* C5H8N4S3 (#156): ML-r2SCAN+rVV10 predicted V(dE_g/dV) 1.4 eV
* ScBO3 (R-3c): ML-r2SCAN shifted to the HSE06 gap long-wavelength birefringence 0.07